Crystal	Space group	Method	Result
orthorhombic Y3In9NiIr4Pt2	F222	ML-r²SCAN	unscreened plasma frequency 3.02 eV
orthorhombic W2RhIr	Pmm2	ML-r²SCAN	unscreened plasma frequency 6.63 eV
tetragonal Ba5Sn3O	I4/mcm	ML-r²SCAN	unscreened plasma frequency 1.11 eV
monoclinic Sr4PdRh	C2/c	ML-r²SCAN	unscreened plasma frequency 2.37 eV
tetragonal Mo3C2	P4/mbm	ML-r2SCAN, from the Fermi surface	mean plasma energy ħω_p 5.12 eV
CaCo7Ni2Pd11	R-3m	ML-r²SCAN	unscreened plasma frequency 4.47 eV
monoclinic Sr3Mg2Zn4	C2/m	ML-r²SCAN	unscreened plasma frequency 3.93 eV
tetragonal Hf6MoSn	I4/mmm	ML-r²SCAN	unscreened plasma frequency 2.76 eV
tetragonal MnFeAgSn	I-4m2	ML-r²SCAN	unscreened plasma frequency 4.74 eV
rhombohedral LaY5Al10In3Rh4	R-3m	ML-r²SCAN	unscreened plasma frequency 2.71 eV
monoclinic Mg3AgGa	C2/m	ML-r²SCAN	unscreened plasma frequency 6.16 eV
rhombohedral LaNi2Pt	R-3m	ML-r²SCAN	unscreened plasma frequency 2.96 eV
monoclinic PtAu2CrO6	P2	ML-r2SCAN+U	unscreened plasma frequency 0.96 eV
tetragonal YCuAs2	I4/mmm	ML-r²SCAN	unscreened plasma frequency 5.20 eV
orthorhombic Tc5Ir	Cmmm	ML-r²SCAN	unscreened plasma frequency 7.45 eV
ScN4B4	P42/nmc	ML-r²SCAN	unscreened plasma frequency 3.86 eV